Estimates from a network trained on simulations (not first-principles results)

compound  functional  remark  electron barrier from the first layer into the second [eV]
β-Al0.75Ga1.25O3/β-Al0.75In0.25GaO3 on β-Al1.25In0.25Ga0.5O3(010)  an ML model of a dielectric-dependent hybrid + spin-orbit coupling  this method failed a lab check  -0.30
β-AlGaO3/β-Al0.25In0.25Ga1.5O3 on β-Al0.75Ga1.25O3(010)  an ML model of a dielectric-dependent hybrid + spin-orbit coupling  this method failed a lab check  -1.19
interface of YₓBi₁₋ₓLuO₃ (x = 0.5) with Sr₀.₅Pb₀.₅Hf₀.₇₅Ti₀.₂₅O₃ grown on LaScO₃(001)  an ML model of a dielectric-dependent hybrid + spin-orbit coupling  this method failed a lab check  -0.91
interface of SrₓPb₁₋ₓSnO₃ (x = 0.5) with BaₓPb₁₋ₓSnO₃ (x = 0.5) grown on PbSnO₃(001)  an ML model of a dielectric-dependent hybrid + spin-orbit coupling  this method failed a lab check  -0.58